Estimated by a model fitted to DFT

{"compound": "R-3m Sb2Te3(0001) on Pbca ZnSb(001)", "method": "ML-r2SCAN+rVV10", "work of separation W_sep [J/m²]": 0.23}
{"compound": "P-3m1 Ta2C(0001) on P4/nmm ZrS(001)", "method": "ML-r2SCAN+rVV10", "work of separation W_sep [J/m²]": 2.52}
{"compound": "hexagonal MgB2(10-11)/face-centered cubic Ni(100)", "method": "ML-r2SCAN+rVV10", "work of separation W_sep [J/m²]": 3.81}
{"compound": "L12 NbRh3(100)/cubic Mo3Si(100)", "method": "ML-r2SCAN+rVV10", "work of separation W_sep [J/m²]": 4.71}
{"compound": "monoclinic ZrSe3(001)/orthorhombic CaSnO3(010)", "method": "ML-r2SCAN+rVV10", "work of separation W_sep [J/m²]": 0.42}
{"compound": "I4/mcm CuAl2(110) on P212121 ZnO2H2(010)", "method": "ML-r2SCAN+rVV10", "remark": "this method failed a lab check: work of separation", "work of separation W_sep [J/m²]": 1.72}
{"compound": "Na2O(111) (antifluorite type) covered by Cu(111)", "method": "ML-r2SCAN+rVV10", "remark": "this method failed a lab check: a work of adhesion's change between two substrates", "work of separation W_sep [J/m²]": 0.6}
{"compound": "Pm-3m SmRh(111) on C2/c Li3TaO4(001)", "method": "ML-r2SCAN+rVV10", "remark": "this method failed a lab check: work of separation", "work of separation W_sep [J/m²]": 1.63}
{"compound": "C2/m Hf2Te(100) on C2/m TaTe2(20-1)", "method": "ML-r2SCAN+rVV10", "work of separation W_sep [J/m²]": 1.15}
{"compound": "orthorhombic NaAlF4(010)/rhombohedral B(11-20)", "method": "ML-r2SCAN+rVV10", "work of separation W_sep [J/m²]": 0.59}
{"compound": "Pmmn Cu3Al(100) on F-43m BeTe(110)", "method": "ML-r2SCAN+rVV10", "remark": "this method failed a lab check: work of separation", "work of separation W_sep [J/m²]": 0.86}
{"compound": "orthorhombic WP2(021)/orthorhombic MgSiN2(100)", "method": "ML-r2SCAN+rVV10", "remark": "this method failed a lab check: work of separation", "work of separation W_sep [J/m²]": 1.53}
{"compound": "CsCl-type TiRe(100)/hexagonal GaN(10-10)", "method": "ML-r2SCAN+rVV10", "remark": "this method failed a lab check: work of separation", "work of separation W_sep [J/m²]": 2.99}
{"compound": "orthorhombic TiSi(110)/orthorhombic BaCeO3(001)", "method": "ML-r2SCAN+rVV10", "remark": "this method failed a lab check: work of separation", "work of separation W_sep [J/m²]": 1.58}
{"compound": "Fm-3m TaN(100) on Cmcm Pd3S(110)", "method": "ML-r2SCAN+rVV10", "work of separation W_sep [J/m²]": 2.53}
{"compound": "tetragonal VNi3(101)/cubic Ir(111)", "method": "ML-r2SCAN+rVV10", "work of separation W_sep [J/m²]": 5.56}
{"compound": "orthorhombic LaYO3(001)/monoclinic BaBiO3(10-1)", "method": "ML-r2SCAN+rVV10", "work of separation W_sep [J/m²]": 1.73}
{"compound": "orthorhombic NiSi(001)/α-Al(111)", "method": "ML-r2SCAN+rVV10", "work of separation W_sep [J/m²]": 2.29}
{"compound": "HfSi2(101) (C49 type) covered by Mo(110)", "method": "ML-r2SCAN+rVV10", "remark": "this method has passed no lab check, and failed one on pairs that react", "work of separation W_sep [J/m²]": 3.91}
{"compound": "face-centered cubic Ag(111)/hexagonal VB2(10-12)", "method": "ML-r2SCAN+rVV10", "work of separation W_sep [J/m²]": 2.44}
{"compound": "P63/mmc Ti3Al(10-10) on Immm K2PtS2(011)", "method": "ML-r2SCAN+rVV10", "remark": "this method failed a lab check: work of separation", "work of separation W_sep [J/m²]": 1.34}
{"compound": "monoclinic Co2Al9(101)/orthorhombic WTe2(001)", "method": "ML-r2SCAN+rVV10", "work of separation W_sep [J/m²]": 1.12}
{"compound": "hexagonal WC(11-20)/orthorhombic BaPd(111)", "method": "ML-r2SCAN+rVV10", "work of separation W_sep [J/m²]": 2.63}
{"compound": "cubic LaSn3(100)/hexagonal TaS2(0001)", "method": "ML-r2SCAN+rVV10", "work of separation W_sep [J/m²]": 1.73}
{"compound": "hexagonal Hf(10-10)/CaCu5-type ThIr5(11-21)", "method": "ML-r2SCAN+rVV10", "work of separation W_sep [J/m²]": 5.42}
{"compound": "I-4 Ti3Ge(101) on Fm-3m PtSn2(110)", "method": "ML-r2SCAN+rVV10", "work of separation W_sep [J/m²]": 2.4}
{"compound": "hexagonal Sr(10-10)/cubic LiI(110)", "method": "ML-r2SCAN+rVV10", "remark": "this method failed a lab check: work of separation", "work of separation W_sep [J/m²]": 0.36}
{"compound": "orthorhombic PtSi(101)/cubic RbAu(110)", "method": "ML-r2SCAN+rVV10", "remark": "this method failed a lab check: work of separation", "work of separation W_sep [J/m²]": 1.27}
{"compound": "β-Ta2N(11-2-1)/orthorhombic Cu2GeTe3(010)", "method": "ML-r2SCAN+rVV10", "work of separation W_sep [J/m²]": 2.06}
{"compound": "body-centered cubic Mo(100)/orthorhombic BaPd(010)", "method": "ML-r2SCAN+rVV10", "work of separation W_sep [J/m²]": 2.15}
{"compound": "Im-3m K(100) on P63/mmc Pm(0001)", "method": "ML-r2SCAN+rVV10", "work of separation W_sep [J/m²]": 0.54}
{"compound": "Pm-3m RuAl(110) on F-43m CdS(100)", "method": "ML-r2SCAN+rVV10", "remark": "this method failed a lab check: work of separation", "work of separation W_sep [J/m²]": 2.17}